Every entry in this file is a machine-learned estimate of what the listed functional would return, not a calculated or measured result. Some random noise has been added.

Here the work of adhesion (energy per area to part the interface into relaxed surfaces, leaving the impurity where the energy is lower) for an overlayer of Ba(110) on TaN-terminated Ta2N(10-11) with chlorine at 2.25 monolayer coverage at the buried interface (remark: not checked against measurements) is given by surrogate r2SCAN meta-GGA as 0.26 J/m^2.
System: the Ni(111)/Ti-terminated Ti3AlC2(0001) boundary decorated with nitrogen at 6.2 atoms per nm² (remark: not checked against measurements); functional: surrogate r2SCAN meta-GGA; work of separation (relaxed separated slabs minus the joined interface, per unit area, with the impurity on its preferred side): 3.6 J/m^2.
The relaxed film-substrate work of separation that surrogate r²SCAN+rVV10 assigns to Y(0001)/YF3(010) with fluorine at a dose of 3.6e14 cm^-2 between film and substrate (remark: this method failed a lab check: a work of adhesion's change between two substrates) is 0.9 J/m^2.
In this work, the binding energy for neutral defects (positive means attraction) for the P_Y–N_O pair in cubic yttrium oxide (Ia-3, cubic) at the surrogate HSE06 hybrid DFT level is 4.1 eV.
